Surrogate-model predictions

formula, theory, remark, work of separation [J/m²]
fcc cobalt (110) on a cubic silver hexafluoroantimonate (110) substrate, ML-r2SCAN+rVV10, this method failed a lab check: work of separation, 2
fcc palladium (110) on a tetragonal copper zinc germanium selenide (001) substrate, ML-r2SCAN+rVV10, this method failed a lab check: work of separation, 1.7
413 MAX phase AlTi4N3 (0001) on a stannite Cu2CdSnTe4 (101) substrate, ML-r2SCAN+rVV10, this method failed a lab check: work of separation, 3.1
CrB-type tantalum monoboride (001) on an orthorhombic BiTi8O7 (010) substrate, ML-r2SCAN+rVV10, -, 2.9
rhombohedral magnesium cyanamide (01-12) on a rhombohedral sodium bifluoride (01-12) substrate, ML-r2SCAN+rVV10, -, 0.9
hexagonal cobalt (10-11) on a cubic MgAu (110) substrate, ML-r2SCAN+rVV10, -, 2.9
tetragonal InPS4 (100) on a L-Mg2NF (001) substrate, ML-r2SCAN+rVV10, -, 0.3
Fm-3m Co(100) on P63/mmc Hf2S(0001), ML-r2SCAN+rVV10, -, 4.5
cubic Sc3InN (110) on a cubic gallium nitride (110) substrate, ML-r2SCAN+rVV10, this method failed a lab check: work of separation, 2.7
Pm-3m ScAl3(111) on Pm-3m Ti3AlN(100), ML-r2SCAN+rVV10, -, 2.5
Fm-3m BaSe(100) on R-3m NaInSe2(11-20), ML-r2SCAN+rVV10, -, 0.5
cubic LuMg (100) on a hexagonal BaAg5 (10-10) substrate, ML-r2SCAN+rVV10, -, 2.6
orthorhombic V3B4 (001) on an ε-Cu15Si4 (100) substrate, ML-r2SCAN+rVV10, -, 4
Cmcm CaTi2O4(001) on P-31c Ti6O(0001), ML-r2SCAN+rVV10, -, 3
chromium (110)/B-terminated yttrium diboride (0001), ML-r2SCAN+rVV10, "this method has passed no lab check, and failed one on pairs that react", 6.2
I41md NbP(001) on Pnma PdSi(111), ML-r2SCAN+rVV10, -, 3.8
cubic titanium nitride (100) on a tetragonal K2HgO2 (001) substrate, ML-r2SCAN+rVV10, this method failed a lab check: work of separation, 0.4
cubic lead selenide (100) on a rhombohedral gallium oxide (10-11) substrate, ML-r2SCAN+rVV10, -, 1.1
Pmmn RuB2(001) on P63/mmc Cd(10-10), ML-r2SCAN+rVV10, -, 2.9
rutile iridium oxide (100) on a bcc tungsten (111) substrate, ML-r2SCAN+rVV10, -, 4.4
monoclinic Pd7Se2 (10-1) on a cubic lanthanum tristannide (100) substrate, ML-r2SCAN+rVV10, -, 2.6
rhombohedral bismuth (0001) on an orthorhombic barium iodide (001) substrate, ML-r2SCAN+rVV10, this method failed a lab check: work of separation, 0.3
orthorhombic Fe3Al2Si4 (010) on a tetragonal bismuth oxytelluride (103) substrate, ML-r2SCAN+rVV10, this method failed a lab check: work of separation, 1.8
tetragonal niobium arsenide (103) on a rhombohedral strontium cyanamide (11-20) substrate, ML-r2SCAN+rVV10, this method failed a lab check: work of separation, 0.8